Estimates, from a fitted model

ML-estimated Debye characteristic temperature [kelvins]:
Na0.41Ca0.59Cu3Ru4O12 [Im-3, no. 204] 520
Ce2Nb3Cu9P7 340
Al4PdAu 330
YCoCu 270
La2Ti0.71Co16.29 340
Cl12Ru4Y3 190
Ba2YCu2.55Co0.45O6.85 390
LuPdAu4 190